# A fitted model's guesses for known or invented materials

When Li2AgGa3F12 (R-3m, No. 166) is calculated with ML-r²SCAN+SOC, the valence-band spin-splitting coefficient α is 0.0000 eV Å.
We ran ML-r²SCAN+SOC on Gd2Hf2O7 (Pmm2, No. 25) and found that its valence-band spin-splitting coefficient α is 0.0828 eV Å.
We ran ML-r²SCAN+SOC on MgGa2Se2Po2 (R-3m, No. 166) and found that its valence-band spin-splitting coefficient α is 0.0000 eV Å.
When C12H7BrF2Se2S (P-1, No. 2) is calculated with ML-r²SCAN+SOC, the valence-band spin-splitting coefficient α is 0.0000 eV Å.
We ran ML-r²SCAN+SOC on SrIn2TeS3 (P2/m, No. 10) and found that its valence-band spin-splitting coefficient α is 0.0000 eV Å.
We ran ML-r²SCAN+SOC on La3Zr3InN8 (Pmma, No. 51) and found that its valence-band spin-splitting coefficient α is 0.0000 eV Å.
We ran ML-r²SCAN+SOC on KBi2Sb3TeSe7 (Pmn21) and found that its valence-band spin-splitting coefficient α is 0.6254 eV Å.
We ran ML-r²SCAN+SOC on NbOClBr2 (C2, No. 5) and found that its valence-band spin-splitting coefficient α is 0.2549 eV Å.
We ran ML-r²SCAN+SOC on RbLuGeS3 (P21/m, No. 11) and found that its valence-band spin-splitting coefficient α is 0.0000 eV Å.
When RbTlCl2 (P2/m, No. 10) is calculated with ML-r²SCAN+SOC, the valence-band spin-splitting coefficient α is 0.0000 eV Å.
We ran ML-r²SCAN+SOC on BiCl (C2/m, No. 12) and found that its valence-band spin-splitting coefficient α is 0.0000 eV Å.
We ran ML-r²SCAN+SOC on Ba8AsP3Cl4 (R-3m, No. 166) and found that its valence-band spin-splitting coefficient α is 0.0000 eV Å.
We ran ML-r²SCAN+SOC on K2Te4O9 (P-1, No. 2) and found that its valence-band spin-splitting coefficient α is 0.0000 eV Å.
We ran ML-r²SCAN+SOC on Al3Te3SeO10F3 (C2, No. 5) and found that its valence-band spin-splitting coefficient α is 0.0929 eV Å.
We ran ML-r²SCAN+SOC on C11H18N2O2 (P-1, No. 2) and found that its valence-band spin-splitting coefficient α is 0.0000 eV Å.
We ran ML-r²SCAN+SOC on AgVBr6 (R-3m, No. 166) and found that its valence-band spin-splitting coefficient α is 0.0000 eV Å.